Surrogate-model predictions

monoclinic ZrO2 (P21/c), Se on O's site next to Si on Zr's site / ML-HSE06 / binding energy (positive if they attract) (between neutral defects) 1.48 eV
diamond cubic elemental silicon (Fd-3m), nearest-neighbor Si_i–Ni_i pair / ML-HSE06 / binding energy (positive if they attract) (Fermi level at the valence band's top) 0.45 eV
indium gallium zinc oxide (InGaZnO4) (P2/m), nearest-neighbor Zr_Ga–Ti_Ga pair, ordered arrangement of the alloy atoms / surrogate HSE06 / binding energy (positive if they attract) (Ti_Ga(+1) + Zr_Ga(+1) → Ti_Ga–Zr_Ga(+2)) -0.16 eV
4H-carborundum, nearest-neighbor V_C–Si_C pair / ML-estimated HSE06 / binding energy (positive if they attract) (Si_C(0) + v_C(0) → Si_C–v_C(0)) 1.21 eV
β-gallia (C2/m), nearest-neighbor Re_Ga–F_O pair / ML-predicted HSE06 / binding energy (positive if they attract) (between neutral defects) 0.03 eV
ordered Hf0.5Zr0.5O2 (Pc), nearest-neighbor V_Zr–W_Hf pair, ordered arrangement of the alloy atoms / ML-predicted HSE06 / binding energy (positive if they attract) (between neutral defects) 4.23 eV
wurtzite gallium mononitride, nearest-neighbor Si_N–B_Ga pair / ML-predicted HSE06 / binding energy (positive if they attract) (B_Ga(0) + Si_N(0) → B_Ga–Si_N(0)) 1.26 eV
baddeleyite-type hafnium dioxide, nearest-neighbor H_i–Cd_Hf pair / surrogate HSE06 / binding energy (positive if they attract) (between neutral defects) 5.09 eV
α-aluminium oxide (R-3c), nearest-neighbor Y_Al–P_O pair / surrogate HSE06 / binding energy (positive if they attract) (P_O(-1) + Y_Al(0) → P_O–Y_Al(-1)) 0.09 eV
rutile titanium(IV) oxide, nearest-neighbor Cr_i–Te_O pair / estimated HSE06 / binding energy (positive if they attract) (Te_O(+2) + Cr_i(+3) → Te_O–Cr_i(+5)) 0.03 eV
cuprite (dicopper oxide), nearest-neighbor V_O–Lu_Cu pair / surrogate HSE06 / binding energy (positive if they attract) (Lu_Cu(+1) + v_O(0) → Lu_Cu–v_O(+1)) 0.33 eV
zinc-blende SiGe (F-43m), Ca on Si's site next to a vacancy of Si, an ordered alloy / ML-estimated HSE06 / binding energy (positive if they attract) (Fermi level at the conduction band's bottom) 0.01 eV
quartz (silicon(IV) oxide) (P3_221), nearest-neighbor K_i–Be_i pair / surrogate HSE06 / binding energy (positive if they attract) (Fermi level at the valence band's top) -1.49 eV
ZB indium monophosphide, interstitial vanadium adjacent to a N-on-P substitution / ML-HSE06 / binding energy (positive if they attract) (between neutral defects) 0.53 eV
hexagonal lanthanum(III) oxide (P-3m1), nearest-neighbor Hf_La–Ga_La pair / surrogate HSE06 / binding energy (positive if they attract) (Ga_La(+1) + Hf_La(+1) → Ga_La–Hf_La(+2)) 0.16 eV
2H-WSe2 (P63/mmc), F on Se's site next to Si on Se's site / estimated HSE06 / binding energy (positive if they attract) (between neutral defects) 1.08 eV